Ca4SbPO [I4mm]
functional: ML-r2SCAN
mean sound speed: 3.87 km/s

CoMnTeO6 [P4_2nm]
functional: ML-r2SCAN+U
mean sound speed: 4.54 km/s